Predictions of a model fitted to DFT (not calculations):

ML-r2SCAN+rVV10 run on RuSn4Sb2 (C2/m) finished: plasma frequency = 3.00 eV
ML-r2SCAN+rVV10 with HSE06 band edges run on ThTe(100) contact on Bi2MgO6(101) (remark: this method failed a lab check) finished: electron barrier = -0.96 eV
ML-r2SCAN+rVV10 run on aluminum germanium oxide glass (Ge/(Al+Ge) = 0.49) (remark: a learned potential made the glass) finished: density = 3.82 g/cm³
ML-r2SCAN meta-GGA run on Ag3GaSiO5 (P-4) finished: hole mass = 3.3 m_e
ML-DFT (PBEsol) run on Ir10Sn4Sr5Zn16 (I4/mmm) finished: bulk modulus = 105 GPa
ML-r2SCAN+rVV10 with HSE06 band edges run on Ir(001) bonded to Si2N2O(110) finished: electron barrier = 4.44 eV
ML-r2SCAN+rVV10 run on amorphous As23Ge24Se53 (remark: a learned potential made the glass) finished: density = 4.39 g/cm³
ML-r2SCAN with HSE06's shift run on tungsten titanium oxide glass (Ti/(W+Ti) = 0.42) (remark: a learned potential made the glass; this method failed a lab check) finished: estimated Tauc gap = 4.03 eV
ML-HSE06 on a learned potential's paths run on Ba2OS (I-42d), O vacancy diffusion, ion charge: -2, path: the easiest finished: migration barrier = 0.97 eV
ML-DFT (PBEsol) run on CdInTe2(10-11) surface (R-3m) finished: work function = 4.48 eV
ML-r2SCAN meta-GGA run on La2O11Si2Ti2 (C2/m) finished: electronic permittivity = 4.14
ML-r2SCAN meta-GGA run on As–Sb–Se glass (37 at.% As, 15 at.% Sb and 48 at.% Se) (remark: a learned potential made the glass) finished: static dielectric constant = 16.2
ML-r2SCAN meta-GGA run on Ba3Hf3Ir2Os4 (P-3m1) finished: plasma energy in r2SCAN = 3.28 eV
ML-r2SCAN+rVV10 with HSE06 band edges run on InGaAs2(100) [zincblende (110)]/Sr3GaN3(0001) interface finished: valence offset (film less substrate) = 1.12 eV
ML-r2SCAN+rVV10 run on amorphous Si63Ga37 oxide (remark: a learned potential made the glass) finished: density = 2.98 g/cm³
ML-DD-RSH-CAM run on chalcopyrite Ga0.5Al0.5P, Si dopant on an Al site (remark: further charges may be stable) finished: transition level above valence band (+1/0) = 2.36 eV